Formula & Symmetry & Case & Method & Remark & Result \\
\hline
HfAsS & P2₁3 & (100) surface plane & an ML model of the study of adsorption in HSE06+D4 (starting from r2SCAN's structures) & - & ΔE_O* (HSE06+D4) -0.21 eV \\
SrAu₂GaGe & P4/nmm & - & ML-r2SCAN & - & bulk modulus B0 80 GPa \\
orthorhombic bismuth metasilicate & Cmc2₁ & (110) surface plane & an ML model of the study of adsorption in HSE06+D4 (starting from r2SCAN's structures) & - & ΔE_H* (HSE06+D4) -0.06 eV \\
Ga₃PTe₃ & Cm & - & ML-r2SCAN & - & predicted VBM–CBM gap 0.13 eV \\
SrSc₃Ta₄AlB₂O₂₀ & P1̄ & - & ML-r2SCAN & - & electron band mass 2.9 m_0 \\
ScAg₄Cu₆Sb₂ & Immm & (112) surface plane & ML-r2SCAN & - & work function φ 4.38 eV \\
Mg₃InSb₃ & P3₂21 & - & ML-r2SCAN+rVV10 & - & electron band mass 0.273 m_0 \\
GeTa₂O₇ & P4₂/mmc & - & ML-r2SCANh & - & high-frequency relative permittivity 4.30 \\
SrScO & P4/nmm & - & ML-r2SCAN & - & predicted VBM–CBM gap 0.00 eV \\
Ba₂AuN & R3̄m & at 300 K & ML-r2SCAN+rVV10 & - & phonon thermal conductivity of the isotopically pure crystal 1.01 W/m-K \\
cubic iridium(100)/cubic indium oxide (110) Schottky contact, coincidence cell 2 & - & - & ML-r2SCAN+rVV10 with HSE06 band edges & this method failed a lab check & n-type SBH -0.10 eV \\
α-GaGeTe(0001) on cubic silicon(111), coincidence cell 3 & - & - & ML-r2SCAN+rVV10 with HSE06 band edges & - & valence-band offset (GaGeTe minus Si) 0.34 eV \\
β-AlGaO₃/β-AlIn₀.₂₅Ga₀.₇₅O₃ interface, pseudomorphic on β-Al₀.₂₅In₀.₂₅Ga₁.₅O₃(010) & - & - & an ML model of a dielectric-dependent hybrid + SOC & this method failed a lab check & conduction-band offset (β-AlIn₀.₂₅Ga₀.₇₅O₃ minus β-AlGaO₃) -0.43 eV \\
KGdPo2 & P-421m & - & ML-r2SCAN+rVV10 and PBEsol & - & low-frequency dielectric constant 15.2 \\
Au6AlSn & Pmmm & (110) surface & ML-r2SCAN & - & work function φ 4.70 eV \\
ordered Hf₀.₀₆₂₅Ti₀.₉₃₇₅S₂ & R3̄m & neutral sulfur vacancy, S-rich & ML-r2SCAN & - & formation energy 1.28 eV \\